Estimates from a network trained on simulations (not first-principles results).

With ML-DFT-r2SCAN, we obtain for Si0.64B0.24Sc0.12O1.82 glass (remark: a learned potential made the glass) an ε(0) of 4.66.